Approximate values from a learned model.

[ML-r2SCAN] ZnO-Ga2O3-SnO2 glass (24.7 mol% SnO2 and 17.6 mol% Ga2O3, balance ZnO) (remark: a learned potential made the glass): static dielectric constant = 13